Calculated results with some random noise added

At the approximate HSE06 level, an iron-for-gallium substitution adjacent to a sulfur-for-oxygen substitution in β-Ga₂O₃ shows an acceptor level (0/−1) below E_c of 0.35 eV.